# Predictions of a model fitted to DFT for possibly hypothetical materials (not calculations)

crystal & method & remark & energy of formation per atom [eV atom⁻¹] \\
\hline
amorphous aluminum tantalum lanthanum silicon oxide (Al$_{0.49}$Ta$_{0.26}$La$_{0.15}$Si$_{0.1}$O$_{1.81}$) & ML-r²SCAN & a learned potential made the glass & -3.2 \\
amorphous As73Al27 oxide & ML-r²SCAN & a learned potential made the glass & -2.2 \\